| Compound | Symmetry | Case | Theory | Remark | Result |
|---|---|---|---|---|---|
| CuAu(101) on Ti-ended Ti<sub>2</sub>AlN(0001) (211 MAX structure) | - | - | ML-r2SCAN+rVV10 | this method failed a lab check | work of separation 4.3 J m⁻² |
| ordered Ba<sub>2.5</sub>Sr<sub>0.5</sub>In<sub>2</sub> (0 0 1) | #123 | - | ML-r²SCAN | - | workfunction 2.7 eV |
| crystalline Ga<sub>3</sub>Si gate electrode on a-ZrO<sub>2</sub>, with 7 O/nm² at the interface | - | - | ML-r²SCAN | a learned potential made the glass | unrelaxed interfacial separation energy per unit area 3.1 J m⁻² |
| S impurity in Ti at T = 500 K | - | - | ML-r²SCAN | - | grain boundary segregation free energy -0.5 eV |
| LaCa2PN4 | I-42m | (100) surface, from the bulk band edges | ML-HSE | - | valence band maximum below the vacuum level 4.2 eV |
| niobium ruthenium antimonide Nb<sub>2</sub>Ru<sub>3</sub>Sb<sub>2</sub> | #139 | - | ML-r²SCAN | - | estimated band gap 0.0 eV |
| intermetallic YZn<sub>36</sub>In<sub>9</sub>Ir | #11 | - | ML-r²SCAN | - | estimated band gap 0.0 eV |
| a-Sr–Pb–Ti–O (21.7 at.% Sr, 14 at.% Pb, 9.5 at.% Ti and 54.8 at.% O) | - | - | ML-r²SCAN | a learned potential made the glass | total dielectric constant (electronic + ionic) 16 |